Surrogate-model predictions

We ran ML-estimated HSE06 on the first-neighbour pair formed by Sn substituting for Al and Be substituting for Al in wurtzite AlN in P63mc and found that its binding energy of the -2 complex is -0.17 eV.
We ran ML-HSE06 hybrid DFT on an interstitial vanadium atom next to an arsenic substitutional on silicon in alpha-quartz O2Si (remark: shallow levels aren't counted) and found that its (1+/2+) CTL above the VBM is 1.59 eV.
When Al on O's site next to Li on Al's site in θ-Al2O3 is calculated with estimated HSE06 (remark: shallow levels aren't counted), the +3/+2 level, VBM-referenced is 2.63 eV.
We ran ML-estimated HSE06 on substitutional B on the Si sublattice paired with a Li interstitial in 4H-SiC in P63mc and found that its binding energy for E_F pinned at the conduction band's bottom is 1.21 eV.
When an extra H atom between lattice sites and one Co atom in an interstitial position side by side in wurtzite GaN is calculated with estimated HSE06 (remark: shallow levels aren't counted), the ε(+3/+2) measured down from the conduction band edge is 2.56 eV.
We ran ML-HSE06 on the nearest-neighbour pair of a single Ba atom replacing Zr and C occupying one O site in monoclinic ZrO2 and found that its binding energy (positive if they attract) (Fermi level at the conduction band's bottom) is -1.47 eV.
We ran estimated HSE06 on Ba substituting for Hf and a single Cr interstitial on neighbouring sites in monoclinic HfO2 (remark: shallow levels aren't counted) and found that its -1/-2 charge-state transition energy above the VBM is 4.27 eV.
We ran ML-predicted r2SCAN on Cl substituting O and migrating via a O vacancy, q = +3 in Sc2O3 (bixbyite) and found that its migration enthalpy is 1.83 eV.
We ran ML-r2SCAN on Ca interstitial with charge +2 in BN (zinc-blende) and found that its rate-limiting migration barrier is 1.96 eV.
When O substituting for P in the first coordination shell of the P vacancy in zinc-blende InP in F-43m is calculated with estimated HSE06, the pair binding energy (O_P(+1) + v_P(-1) → O_P–v_P(0)) is 0.83 eV.
We ran ML-estimated HSE06 on the Br-on-O substitution and one Na atom in place of a host Ga atom side by side in InGaZnO4 in P2/m (an ordered alloy) and found that its neutral binding energy is 3.69 eV.
When the Co_i defect paired with P on the C sublattice at nearest-neighbour distance in diamond is calculated with ML-HSE06, the E_B (neutral) is 1.89 eV.